Estimates, from a fitted model

Columns: ML-estimated band gap [eV]; ML-estimated enthalpy of formation ΔH_f [eV per atom]
Zn0.95Ru0.05As2, 1.1 -0.23
CoPTe0.08S0.92 (Pbca), 0.43 -0.57
Te0.77Se0.23, 0.62 -0.04
Zn0.97Cd0.03Te, 2.2 -0.60
EuHgSnSe4, 1.8 -0.94
Ca5TaN5, 2.1 -1.24
Ga6Ge3Bi2O6, 1.3 -1.23
LiSm2CuS4, 2.0 -1.84
CsCrAs2S7, 1.7 -0.53
PtAu2Se2, 0.9 -0.12
Zn0.94Hg0.06Se, 2.2 -0.81
Sm2S2.4Se0.6, 2.4 -2.34
Rb3GeF7, 7.5 -2.95
LiSbSe1.9S0.1, 0.8 -0.68
Sr2InAuO4, 2.5 -2.17
La0.53Bi1.47O3, 2.6 -1.90